Calculated results with some random noise added

compound  space group  system  method  remark  result
SnO2  -  Si atom at an interstitial site with charge +4, rutile  approximate r2SCAN  In r2SCAN a form with the displaced host atom further from the guest, or the host further rearranged, lies up to 0.2 eV below the lowest compact form  hopping barrier for long-range diffusion (along [0 0 1]) 0.45 eV
Ni  Fm-3m  Pd on the Ni site paired with a Ni vacancy, fcc  approximate r2SCAN  -  migration energy (in all three dimensions) 1.49 eV
polar orthorhombic HfO2  -  Si(i) carrying total charge 0  approximate r2SCAN  -  rate-limiting migration barrier (along [0 0 1]) 1.37 eV
rutile GeO2  -  diffusing B interstitials, q = +3  approximate r2SCAN  -  migration energy (along [0 0 1]) 1.36 eV
BAs  F-43m  C migration by the interstitial mechanism, zinc-blende, charge -2  approximate r2SCAN  -  migration barrier (at least along [0 0 1]) 1.68 eV